Estimates, from a fitted model

Columns: ML-estimated band gap [eV]; ML-estimated Debye characteristic temperature [kelvins]; ML-estimated volume per atom V₀ [Å³]; ML-estimated Young's modulus [gigapascals]
TaBiO₃.₉₂Te₀.₀₈ = 2.82 320 13.82 142
MgTl₂Rh₂O₇ = 1.36 334 11.97 143
CdTi₂(PO₅)₂ = 3.31 514 11.89 144
Na₃Hg(FeO₂)₅ = 1.86 394 12.37 105
PtSrO2 = 1.39 301 14.61 135
AgIn₀.₀₃Cr₀.₉₇Ge₂O₆ = 2.63 415 11.94 126
Cs₃Eu₃CdAgBr₁₂ = 2.81 127 36.8 20.3
Cd0.5Zn0.5SnAs2 = 0.45 253 26.4 73